Estimated by a model fitted to DFT

estimated r2SCAN+rVV10 gives CaTi₂O₄(001) [Cmcm] on top of NiSb(10-11) [P6₃/mmc] an ideal work of separation (W_sep) of 1.82 J/m^2.